Approximate values from a learned model for real and hypothetical materials (not first-principles results):

Compound	Symmetry	System	Method	Remark	Result
Cs4Li3Th4AgCl24	C2/c	-	ML-r2SCAN shifted to the HSE06 gap + SOC	-	direct absorption at 589 nm 0.0 per μm
Pm-3n Mo3Ge(100) on P-3m1 SrMg2N2(10-11)	-	-	ML-r2SCAN+rVV10 with HSE06 band edges	this method failed a lab check	hole barrier 1.81 eV
Al3VCu2SbS8	P-1	-	ML-r2SCAN	-	widest phonon gap 17 cm-1
C2F3AlN4S	C2/c	-	ML-r2SCAN+rVV10	-	electron density of states mass 8.9 m_e
Pb5Zr4TiO15	Cm	Hg on Pb's site, in the growth that favours it most	ML-r2SCAN with HSE06 band edges	further charges may be stable	formation energy with Fermi level at valence band top (charge -1) 3.31 eV
Y3PdGa3	C2/m	-	ML-r2SCAN	-	lowest plasma frequency 1.70 eV
Sr3Mn9Cr3O20	P1	-	ML-r2SCAN+U	-	largest spin moment within a sphere 3.93 μB
Ba2Zn3As2O2	I4/mmm	-	ML-r2SCAN	-	birefringence 0.285